Approximate values from a learned model for materials that may not exist (not first-principles results)

Task: estimate the ML model of a dielectric-dependent hybrid + spin-orbit coupling result for SrZr0.25Hf0.75O3/Ba0.5Sr0.5ZrO3 on Ca0.5Pb0.5Sn0.5Ti0.5O3(001) (remark: this method failed a lab check).
Answer: hole barrier from the first layer into the second 0.00 eV

Task: estimate the ML model of a dielectric-dependent hybrid + spin-orbit coupling result for a β-Al0.5In0.25Ga1.25O3/β-Al0.5Ga1.5O3 heterostructure on a (010) β-Al1.5In0.25Ga0.25O3 substrate (remark: this method failed a lab check).
Answer: hole barrier from the first layer into the second 0.07 eV